Estimated by a model fitted to DFT

{"compound": "Sc(0001) on OsO2(110) (rutile structure)", "method": "ML-predicted r²SCAN+rVV10", "remark": "this method has passed no lab check, and failed one on pairs that react", "work of separation [J/m²]": 5.63}
{"compound": "CsCl-type TiTc(100) deposited on tetragonal barium titanate (100)", "method": "ML-predicted r²SCAN+rVV10", "remark": "this method failed a lab check: work of separation", "work of separation [J/m²]": 2.57}
{"compound": "hexagonal aluminum diboride (0001) deposited on trigonal AgScSe₂(0001)", "method": "ML-predicted r²SCAN+rVV10", "remark": "this method failed a lab check: work of separation", "work of separation [J/m²]": 1.36}
{"compound": "cubic gallium arsenide (111)A deposited on rhombohedral KSmS₂(0001)", "method": "ML-predicted r²SCAN+rVV10", "work of separation [J/m²]": 0.34}
{"compound": "film of beryllium(0001) on TiO2-terminated strontium titanate (001)", "method": "ML-predicted r²SCAN+rVV10", "remark": "this method failed a lab check: a work of adhesion's change between two substrates", "work of separation [J/m²]": 1.24}
{"compound": "cubic lanthanum monoselenide (100) deposited on FeB-type titanium monoboride (001)", "method": "ML-predicted r²SCAN+rVV10", "work of separation [J/m²]": 1.99}
{"compound": "tetragonal niobium arsenide (103) deposited on tetragonal yttrium tetraboride (100)", "method": "ML-predicted r²SCAN+rVV10", "work of separation [J/m²]": 1.99}
{"compound": "monoclinic Nb₆C₅(111̄) deposited on rhombohedral sodium azide (011̄2)", "method": "ML-predicted r²SCAN+rVV10", "remark": "this method failed a lab check: work of separation", "work of separation [J/m²]": 1.2}
{"compound": "hexagonal tungsten diselenide (0001) deposited on cubic lithium selenide (110)", "method": "ML-predicted r²SCAN+rVV10", "work of separation [J/m²]": 0.27}
{"compound": "orthorhombic titanium digermanide (001) deposited on 413 MAX phase AlTi₄N₃(0001)", "method": "ML-predicted r²SCAN+rVV10", "work of separation [J/m²]": 4.83}
{"compound": "Pmmn TaNi3(010) on P-3m1 SrMg2Sb2(0001)", "method": "ML-predicted r²SCAN+rVV10", "remark": "this method failed a lab check: work of separation", "work of separation [J/m²]": 2.6}
{"compound": "R-3 MgPdF6(01-12) on P-3m1 TiS2(0001)", "method": "ML-predicted r²SCAN+rVV10", "work of separation [J/m²]": 0.25}
{"compound": "cubic nickel monoaluminide (111) deposited on cubic carbon(110)", "method": "ML-predicted r²SCAN+rVV10", "remark": "this method failed a lab check: work of separation", "work of separation [J/m²]": 4.06}
{"compound": "L12 trinickel silicide (100) deposited on trigonal silicon ditelluride (101̄0)", "method": "ML-predicted r²SCAN+rVV10", "work of separation [J/m²]": 2.74}
{"compound": "anti-ThCr2Si2-type Gd₂BiO₂(001) deposited on rhombohedral LiPb(101̄1)", "method": "ML-predicted r²SCAN+rVV10", "work of separation [J/m²]": 1.57}
{"compound": "oP₁₀-CrB₄(001) deposited on monoclinic Pt₃Si(110)", "method": "ML-predicted r²SCAN+rVV10", "work of separation [J/m²]": 3.85}